Properties predicted by machine learning for real and hypothetical materials (not calculations):

With ML-r2SCAN+rVV10 shifted to the HSE06 gap, we obtain for K2Ni3Br8 [C2/m] a reciprocal dispersive power of 23.
Calculations on InTlP2S7 [C2] with ML-r2SCAN shifted to the HSE06 gap yield a reciprocal dispersive power of 13.
With ML-r2SCAN shifted to the HSE06 gap, we obtain for NbZnNaO4 [Cmcm] a reciprocal dispersive power of 36.
Calculations on MnCa2Na2H8 [Pbam] with ML-r2SCAN shifted to the HSE06 gap yield a reciprocal dispersive power of 18.
With ML-r2SCAN+rVV10 shifted to the HSE06 gap, we obtain for Ba3B2S6 [C2/c] a reciprocal dispersive power of 18.
Calculations on CsNaPuF6 [P-31c] with ML-r2SCAN shifted to the HSE06 gap yield a reciprocal dispersive power of 76.
With ML-r2SCAN shifted to the HSE06 gap, we obtain for Dy2Cs2Sb2O7 [P-1] a reciprocal dispersive power of 25.
Calculations on TiSc2CaO6 [R3] with ML-r2SCAN shifted to the HSE06 gap yield a reciprocal dispersive power of 31.
Calculations on VSn2KF8 [P-1] with ML-r2SCAN+U+rVV10 shifted to the HSE06 gap yield a reciprocal dispersive power of 31.
With ML-r2SCAN shifted to the HSE06 gap, we obtain for PdPbP2O7 [P21/c] a reciprocal dispersive power of 34.
With ML-r2SCAN shifted to the HSE06 gap, we obtain for Li4H2WN4 [R3c] a reciprocal dispersive power of 25.
Calculations on CsAcSnS4 [P21/m] with ML-r2SCAN+rVV10 shifted to the HSE06 gap yield a reciprocal dispersive power of 17.
Calculations on LiNaSO4 [P31c] with ML-r2SCAN shifted to the HSE06 gap yield a reciprocal dispersive power of 88.
With ML-r2SCAN+rVV10 shifted to the HSE06 gap, we obtain for C16H26F2Te4O4Ti [P-1] a reciprocal dispersive power of 10.
Calculations on W3IrRb2O12 [C2] with ML-r2SCAN shifted to the HSE06 gap yield a reciprocal dispersive power of 9.
Calculations on YInBr6 [C2] with ML-r2SCAN+rVV10 shifted to the HSE06 gap yield a reciprocal dispersive power of 21.
With ML-r2SCAN shifted to the HSE06 gap, we obtain for ZnBaSb2O5 [P21/c] a reciprocal dispersive power of 20.
With ML-r2SCAN shifted to the HSE06 gap, we obtain for WAl6Ba4O16 [I-43m] a reciprocal dispersive power of 46.
Calculations on N3SO2F [Cc] with ML-r2SCAN+rVV10 shifted to the HSE06 gap yield a reciprocal dispersive power of 45.
Calculations on C16H16ClNO2 [P-1] with ML-r2SCAN+rVV10 shifted to the HSE06 gap yield a reciprocal dispersive power of 18.
With ML-r2SCAN shifted to the HSE06 gap, we obtain for BaMgTeO5 [C2/c] a reciprocal dispersive power of 42.
With ML-r2SCAN shifted to the HSE06 gap, we obtain for Ga3Li15P9Se9S14 [R-3] a reciprocal dispersive power of 11.
With ML-r2SCAN shifted to the HSE06 gap, we obtain for Sn2CdRaP4O16 [C2] a reciprocal dispersive power of 64.
With ML-r2SCAN shifted to the HSE06 gap, we obtain for Cs2CoBrF8 [Immm] a reciprocal dispersive power of 29.